These calculated values have been blurred a little, so none is exact

[approximate DFT-r2SCAN] Sc2O3 (scandium sesquioxide) (space group Ia-3, no. 206), phosphorus hopping between interstitial positions, bixbyite, q=+5 (remark: r2SCAN's barrier changed by -0.66 eV from the smaller supercell to the larger, so it may not be converged in the cell's size): migration barrier (in all three dimensions) = 1.57 eV
[approximate DFT-HSE06] BN (boron nitride) (space group P63/mmc, no. 194), zinc hopping between interstitial positions, hexagonal, q=+2: migration barrier (within the (0 0 1) plane) = 0.64 eV
[approximate DFT-r2SCAN] CaF2 (calcium difluoride) (space group Fm-3m, no. 225), silicon hopping between interstitial positions, fluorite-type, q=0: migration barrier (in all three dimensions) = 0.22 eV
[approximate DFT-r2SCAN] SiGe (space group F-43m), B migration by the interstitial mechanism, ordered zinc-blende, charge +1: migration barrier (in all three dimensions) = 0.66 eV
[approximate DFT-r2SCAN] Si (elemental silicon), argon hopping between interstitial positions, q=0: migration barrier (in all three dimensions) = 1.44 eV
[approximate DFT-HSE06] HfSiO4 (hafnium(IV) silicate) (space group I41/amd, no. 141), tin hopping between interstitial positions, zircon-type, q=0 (remark: The lowest form's or the saddle's largest moves, in the smaller cell and then in HSE06, add up to over 0.8 Å, so HSE06's value is less sure): migration barrier (along [0 0 1]) = 0.05 eV
[approximate DFT-r2SCAN] LaAlO3 (lanthanum aluminium oxide) (space group R-3c, no. 167), fluorine hopping between interstitial positions, rhombohedral, q=-1: migration barrier (in all three dimensions) = 0.39 eV
[approximate DFT-HSE06] ZnSe (zinc monoselenide), arsenic hopping between interstitial positions, q=+1: migration barrier (in all three dimensions) = 0.51 eV
[approximate DFT-HSE06] Y3Al5O12 (yttrium aluminium garnet) (space group Ia-3d, no. 230), gold hopping between interstitial positions, garnet, q=-1 (remark: r2SCAN's barrier changed by +0.37 eV from the smaller supercell to the larger, so it may not be converged in the cell's size; In r2SCAN a form with the displaced host atom further from the guest, or the host further rearranged, lies up to 0.9 eV below the lowest compact form): migration barrier (in all three dimensions) = 1.19 eV
[approximate DFT-HSE06] MoS2 (moly disulfide) (space group P63/mmc, no. 194), diffusion of the N_S-V_S complex, bulk 2H, q=-1, unpaired electrons: 2: migration barrier (within the (0 0 1) plane) = 3.04 eV
[approximate DFT-r2SCAN] YF3 (yttrium(III) fluoride) (space group Pnma, no. 62), tungsten hopping between interstitial positions, orthorhombic, q=+2, unpaired electrons: 2: migration barrier (along [0 1 0]) = 1.58 eV
[approximate DFT-r2SCAN] Al2O3 (space group R-3c), S migration by the vacancy mechanism, corundum, on O's site, paired with a vacancy of O, charge +2: migration barrier (in all three dimensions) = 3.05 eV
[approximate DFT-r2SCAN] WSe2 (tungsten(IV) selenide) (space group P63/mmc, no. 194), iron hopping between interstitial positions, bulk 2H, q=+1, unpaired electrons: 3: migration barrier (within the (0 0 1) plane) = 0.53 eV
[approximate DFT-r2SCAN] ZrN (zirconium(III) nitride) (space group Fm-3m, no. 225), diffusion of the Ti_Zr-V_Zr complex, rock-salt (remark: The lowest form has the vacancy as far from the guest as the definition allows, so they may repel, and be kept together only by the definition): migration barrier (in all three dimensions) = 3.65 eV
[approximate DFT-r2SCAN] AlAs (space group F-43m), N migration by the vacancy mechanism, zinc-blende, on As's site, paired with a vacancy of As, charge +1: migration barrier (in all three dimensions) = 3.05 eV
[approximate DFT-r2SCAN] AlN (aluminium nitride), titanium hopping between interstitial positions, q=+2, unpaired electrons: 2 (remark: r2SCAN's barrier changed by +0.32 eV from the smaller supercell to the larger, so it may not be converged in the cell's size; The lowest form's or the saddle's largest moves, in the smaller cell and then in HSE06, add up to over 0.8 Å, so HSE06's value is less sure): migration barrier (within the (0 0 1) plane) = 2.7 eV